Machine-learning estimates, not calculations

At the surrogate r²SCAN+rVV10 level, an Al (111)/Ta-terminated Ta₂N (10−11) (ε-Fe2N structure) stack (remark: this method has passed no lab check, and failed one on pairs that react) shows a W_sep of 3.63 J m-2.
At the surrogate r²SCAN+rVV10 level, P-42₁m AgYTe₂ (001) with a Cmmm CdUO₄ (010) overlayer shows a W_sep of 0.84 J m-2.
According to surrogate r²SCAN+rVV10, Fm-3m LaMg₃ (111) with a Fd-3m YPt₂ (111) overlayer has a W_sep of 3.34 J m-2.
At the surrogate r²SCAN+rVV10 level, I4/mmm Pt₂Si (101) with a P6₂22 TaGe₂ (10-11) overlayer shows a W_sep of 2.55 J m-2.
At the surrogate r²SCAN+rVV10 level, Pa-3 RuTe₂ (100) with a Fm-3m NaH (100) overlayer shows a W_sep of 0.35 J m-2.
At the surrogate r²SCAN+rVV10 level, I-42m Cu₂ZnGeS₄ (001) with a R-3m Sb (0001) overlayer (remark: this method failed a lab check: work of separation) shows a W_sep of 0.5 J m-2.
At the surrogate r²SCAN+rVV10 level, Pm-3m ErMg (100) with an I4/mmm Pa (101) overlayer shows a W_sep of 2.54 J m-2.
According to surrogate r²SCAN+rVV10, Fm-3m ScSb(100) on I41md NbP(101) has a W_sep of 1.66 J m-2.